Properties predicted by machine learning for possibly hypothetical materials (not simulated directly):

According to ML-r2SCAN, against HSE06's band edges, S on N's site in Zn3Ga6AlGe3N13 (P63) has a defect's deepest level, from the nearer band edge of 0.343 eV.

According to ML-r2SCAN, against HSE06's band edges, interstitial La (La_i) in Ag2S (Cmcm) has a defect's deepest level, from the nearer band edge of 0.69 eV.

At the ML-r2SCAN, against HSE06's band edges level, interstitial H (H_i) in LiRbCl2 (Cmcm) shows a defect's deepest level, from the nearer band edge of 2.75 eV.

At the ML-r2SCAN+rVV10, against HSE06's band edges level, interstitial Ni (Ni_i) in Cs2Se (Pnma) shows a defect's deepest level, from the nearer band edge of 0.89 eV.

According to ML-r2SCAN, against HSE06's band edges, Te-site Ge (Ge_Te) in CdAg2SiTeS3 (Cm) has a defect's deepest level, from the nearer band edge of 0.51 eV.

At the ML-r2SCAN+rVV10, against HSE06's band edges level, S-site Br (Br_S) in Ge4SeS3 (P-1) shows a defect's deepest level, from the nearer band edge of 0.327 eV.

At the ML-r2SCAN, against HSE06's band edges level, Na-site Rh (Rh_Na) in FeNaO2 (P31c) shows a defect's deepest level, from the nearer band edge of 1.62 eV.

According to ML-r2SCAN, against HSE06's band edges, interstitial Te (Te_i) in TaBiO4 (P-1) has a defect's deepest level, from the nearer band edge of 1.79 eV.